Estimated by a model fitted to DFT

Compound	Space group	System	Theory	Migration barrier [eV]
zinc-blende BN	-	interstitial calcium (Ca_i) diffusion, 2+ charge state	ML-estimated HSE06	2.04
zinc-blende BAs	-	interstitial tantalum (Ta_i) diffusion, 1+ charge state	ML-HSE06	2
fcc Ag	-	diffusion of silver-site palladium via silver vacancies	surrogate r2SCAN	0.74
diamond-cubic C	-	interstitial hafnium (Hf_i) diffusion, 4+ charge state	estimated r2SCAN	2.72
zinc-blende ZnTe	-	interstitial molybdenum (Mo_i) diffusion, 4+ charge state	ML-predicted r2SCAN	1.31
orthorhombic YF3	-	interstitial gold (Au_i) diffusion, 3+ charge state	ML-estimated HSE06	2.06
4H-SiC	-	interstitial vanadium diffusion, 1+ charge state	estimated r2SCAN	3.01
orthorhombic Si2N2O	-	diffusion of nitrogen-site tellurium via nitrogen vacancies, neutral charge state	estimated HSE06	4.82
corundum Al2O3	-	diffusion of oxygen-site tellurium via oxygen vacancies, 2+ charge state	ML-HSE06	3.38
YOF	R-3m	As migration by the interstitial mechanism, rhombohedral, charge +1	ML-HSE06	1.45
zinc-blende ZnS	-	diffusion of zinc-site hafnium via zinc vacancies, 2- charge state	ML-predicted r2SCAN	1.63
rhombohedral LiTaO3	-	interstitial lanthanum (La_i) diffusion, 3+ charge state	ML-estimated r2SCAN	2.79
bixbyite In2O3	-	interstitial nickel (Ni_i) diffusion, 1+ charge state	ML-HSE06	0.57
tetragonal ZrO2	-	diffusion of zirconium-site germanium via zirconium vacancies, 4- charge state	ML-r2SCAN	2.79
HfO2	P21/c	Cr migration by the interstitial mechanism, monoclinic, charge +1	surrogate r2SCAN	2.84
rock-salt MgO	-	interstitial nitrogen (N_i) diffusion, neutral charge state	ML-r2SCAN	1.45
zinc-blende GaP	-	interstitial platinum (Pt_i) diffusion, neutral charge state	estimated HSE06	0.71
rhombohedral LaAlO3	-	interstitial chromium (Cr_i) diffusion, 2+ charge state	estimated r2SCAN	1.73
bixbyite Sc2O3	-	interstitial palladium (Pd_i) diffusion, 1+ charge state	surrogate HSE06	1.13
rock-salt TiN	-	diffusion of nitrogen-site nickel via nitrogen vacancies	estimated r2SCAN	3.37
garnet Y3Al5O12	-	interstitial bromine (Br_i) diffusion, 1- charge state	ML-predicted HSE06	1.05
C54 TiSi2	-	diffusion of titanium-site selenium via titanium vacancies	estimated r2SCAN	4.08
SnO	P4/nmm	Cr migration by the interstitial mechanism, tetragonal, charge 0	ML-estimated r2SCAN	0.8
TiO2	P42/mnm	Ni migration by the interstitial mechanism, rutile, charge 0	estimated r2SCAN	0.57